ML estimates for known or invented materials (not simulated directly)

* Co5Be4Al in P4/mmm: ML-DFT (r2SCAN) heat of formation -0.25 eV/atom